Estimates, from a fitted model

For each compound: ML-estimated direct gap [electron-volts]; ML-estimated formation enthalpy [eV atom⁻¹]; ML-estimated melting point [K]; ML-estimated energy gap [electron-volts]
Mo2NiO7: 3.32 -1.8 1330 2.55
TlTaK2Se4: 2.40 -1.0 997 2.09
PdK2N2 (P-3m1, no. 164): 1.90 -0.20 903 1.13
GeS0.6Te0.4: 0.97 -0.27 837 0.93
GeMnS4: 2.26 -0.56 1006 2.15
Sn0.78Ge0.22S: 1.37 -0.49 952 1.27
Zr0.14Ti0.86S3: 1.38 -1.3 1291 1.10
SrAg2O2 (Immm, no. 71): 2.46 -1.3 1430 2.74
NdSi3As3: 1.02 -0.50 1353 0.65
Ga2BaTe4: 1.25 -0.9 1198 1.41
Sn2Ag2Ca15Se2S18: 3.15 -1.9 1541 2.72
Li5BO4: 7.16 -2.4 1379 6.93
Ag7Sn4RbSr6S18: 2.46 -1.1 1162 2.13
HfNF: 3.85 -2.8 2222 3.33
RuSe0.0195S1.9305: 1.82 -0.70 1904 1.37
Si0.026Ge0.966Sn0.0074Tl0.0006: 0.86 -0.01 951 0.69
K2LiSb: 1.62 -0.56 958 1.28
Cd0.95Zn0.05C2N4H8S2Cl2: 4.94 -0.33 533 4.17
Ca3TeO6 (R-3, no. 148): 5.77 -2.7 2282 4.22
SbNO: 3.03 -0.48 858 2.59
SrDyAgSe3: 2.40 -1.7 1508 2.14
YbHO2: 3.32 -2.8 1686 4.56